At the ML-DFT (r2SCAN) level, crystalline Fe3YC4/HfO2 (remark: a learned potential made the glass) shows a rigid work of separation of 2.50 J m-2. According to ML-DFT (r2SCAN), TlW/SiO2 (remark: a learned potential made the glass) has a rigid work of separation of 0.16 J m-2.